# Properties predicted by machine learning

Crystal  Space group  Functional  Estimated least direct gap with spin-orbit coupling [eV]
orthorhombic IrCuO3 (iridium copper oxide)  Pnma  ML-HSE06  0.93
monoclinic SrGa10SnAs8P4  Cm  ML-HSE06  1.04
rhombohedral RbLiHfAl2Te3S3  R3c  ML-r²SCAN  1.57
triclinic Sc2Ga5IrO12 (scandium gallium iridium oxide)  P-1  ML-r²SCAN  1.62
SrLiCaSbO7  P-1  ML-HSE06  4.87
RbPbSbI6  P312  ML-HSE06  2.32
tetragonal RuBi4Cl2 (ruthenium bismuth chloride)  I4/m  ML-r2SCAN+rVV10  0.81
orthorhombic Rb-Na-Pb compound Rb3NaPb4  Cmcm  ML-r²SCAN  0.60
monoclinic KBaScWO6  Cc  ML-HSE06  3.86
monoclinic Zr2Cd3(PO4)2(TeO3)2  P21/c  ML-r²SCAN  3.84
tetragonal Au2InAlS4 (gold indium aluminum sulfide)  I-42m  ML-r2SCAN+rVV10  0.58
monoclinic Li3NaTi2O6 (lithium sodium titanium oxide)  C2/c  ML-HSE06  5.00
monoclinic Sr2Li4Y7RhI20  P21/c  ML-HSE06  1.52
monoclinic Ca3Ge2Cl12  C2/m  ML-r2SCAN+rVV10  3.56
cubic Cs2SiHgF6  Fm-3m  ML-HSE06  4.39
monoclinic C12H17NS2  P21  ML-r2SCAN+rVV10  3.09